Surrogate-model predictions

Q: What does ML-estimated r2SCAN+rVV10 give for PdCoO2(01-15) on top of ThNi2(10-10)?
A: The W_sep is 3.7 J m⁻².

Q: What does ML-estimated r2SCAN+rVV10 give for InBi(001) on top of BAs(110) (remark: this method failed a lab check: work of separation)?
A: The W_sep is 0.8 J m⁻².